# Values estimated by a neural network for possibly hypothetical materials (not simulated directly)

tetragonal SnGaZnSb<sub>3</sub> [I-4, no. 82] was studied in ML-r2SCAN+rVV10, where its m<sub>h</sub>* equals 0.26 m_e. Within ML-r2SCAN+U+rVV10, Na2MoCl6 [R-3] is found to have a m<sub>h</sub>* of 4 m_e. K5Al(PO4)2F2 [P-3] was studied in ML-r²SCAN, where its m<sub>h</sub>* equals 13 m_e. Within ML-r2SCAN with HSE06 band edges, N vacancy in In3AlN4 [P-43m] (remark: further charges may be stable) is found to have a (+/0) CTL above the VBM of 1.5 eV. Within ML-r²SCAN, orthorhombic Sc<sub>3</sub>LiO<sub>5</sub> (1 0 0) [Pnma, no. 62] is found to have an ionization potential (IP) of 6.0 eV. Within ML-r2SCAN+rVV10, a two-layer Au<sub>2</sub>PPt<sub>2</sub> slab (remark: this method failed a lab check) is found to have a W<sub>sep</sub> of 0.49 J m⁻². monoclinic B<sub>7</sub>O<sub>6</sub>N<sub>3</sub> [Cm, no. 8] was studied in ML-HSE, where its ε<sub>inf</sub> equals 2.7. Within ML-r²SCAN, tetragonal Nb<sub>6</sub>FeSc (1 1 1) [P4/mmm, no. 123] is found to have a surface formation energy of 2.1 J m⁻². Within ML-r²SCAN, triclinic Li<sub>4</sub>SrBaO<sub>8</sub> (0 0 1) [P1, no. 1] (from the bulk band edges) is found to have an ionization potential (IP) of 3.9 eV. tetragonal Sm<sub>2</sub>Te<sub>2</sub>ICl [P4bm, no. 100] was studied in ML-r²SCAN, where its high-frequency dielectric constant ε<sub>∞</sub> (r2SCAN) equals 7.3. Within ML-r²SCAN, an amorphous SiO<sub>2</sub>/HfO<sub>2</sub> stack with a layer of cerium oxide (remark: a learned potential made the glass; this method failed a lab check; the HfO2 is largely crystalline) is found to have a ΔV<sub>th</sub> of -0.49 V. Within ML-HSE, hexagonal CuBa<sub>2</sub>Sr<sub>2</sub>AsS<sub>3</sub> [P6<sub>3</sub>/mmc, no. 194] is found to have a predicted E<sub>gap</sub> of 1.1 eV. Sr2Si [Fm-3m] (at 300 K) was studied in ML-r²SCAN, where its lattice contribution to thermal conductivity in the isotopically pure limit equals 5 W/mK. P63/mmc Ru(10-10) on Fd-3m HfW2(111) was studied in ML-r2SCAN+rVV10 (remark: this method failed a lab check), where its ideal work of separation equals 6.3 J m⁻². Within ML-r2SCAN+rVV10, amorphous In<sub>0.95</sub>Ta<sub>0.05</sub>O<sub>x</sub> (remark: a learned potential made the glass) is found to have an elastic modulus of 108 GPa. Within ML-r2SCAN+rVV10, tetragonal InPS<sub>4</sub>(100) on top of tetragonal CuAu(001) (remark: this method failed a lab check) is found to have an ideal work of separation of 1.8 J m⁻².